Approximate values from a learned model for real and hypothetical materials:

With ML-DFT (r2SCAN), we obtain for monoclinic V3Ti4Ge3 (C2/m) (remark: probably metallic, and in good metals electrons carry most of the heat) a minimum lattice thermal conductivity of 1.2 W/(m K).